ML-r2SCAN+rVV10 with HSE06 band edges gives L12 VRh3(100) on cubic PbS(100) (remark: this method failed a lab check) a barrier height Φ_Bn of -0.06 eV.